Task: estimate the ML-r2SCAN result for a (1 1 1)-oriented Ba2YScPt20 surface (Pcca).
Answer: work function 4.29 eV

Q: What does ML-r2SCAN give for the (110) surface of Ti3Sn (Cmcm)?
A: The work function is 4.16 eV.